Machine-learning estimates, not calculations

surrogate HSE run on wurtzite BeO, P interstitial migration, +3 charge state finished: migration barrier = 2 eV